ML-DFT-r2SCAN gives a neutral Ca vacancy in CaTaIr in P4/nmm (Ca-rich) a formation energy of 2.33 eV.